Estimates, from a fitted model

For each compound: ML-estimated formation enthalpy [eV/atom]; ML-estimated thermal conductivity k [W/(m K)]; ML-estimated modulus of compression [GPa]; ML-estimated volume per atom [Å³]; ML-estimated maximum zone-centre phonon frequency [cm⁻¹]
Ru2GaFe = -0.21 20.8 230 13.44 249
Cs2Rb4HgPt2Cl12 = -1.6 0.403 15 31.2 332
TeCl2 = -0.51 1.22 15 29.7 314
CuI2 = -0.23 1.48 18 32.1 184
Ta2Cu3Br16 = -0.8 0.96 11 29.0 280
Li15.72Na0.7Si4 = -0.24 1.61 28 16.47 452
Ag2RbSe2 = -0.57 1.78 33 26.0 176
PrKCs2Br6 = -2.2 0.51 14 40.8 183
Sn11La = -0.24 16.5 51 27.6 150
TiNiLi2O4 = -2.5 3.94 130 9.04 701
EuC = -0.28 5.3 52 20.7 719
KN = -0.13 2.68 21 21.9 1409
BiCr2Nd2Li3O9 = -2.6 1.55 120 11.78 685
ErRbCs2Cl6 = -2.5 0.69 18 35.4 278
Ba4P2Se = -1.5 0.73 34 34.7 259
Mn3Rh2Si3O12 = -2.3 3.90 170 10.56 927
ClF2NaO2 = -1.0 1.11 18 14.66 960
Cu2TaBr9 = -0.77 0.87 11 28.7 284
NH4ScS2O8 = -1.6 1.80 34 10.81 2647
Sn3Rh2Mg3 = -0.53 14.6 90 18.97 296
CaCu2O6Cl2 = -0.9 1.76 43 14.11 940
NdRb2KI6 [Fm-3m] = -1.7 0.51 11 48.1 151
In5W18O28 = -1.6 4.27 130 12.92 710
ErOF = -4.2 5.3 150 12.77 525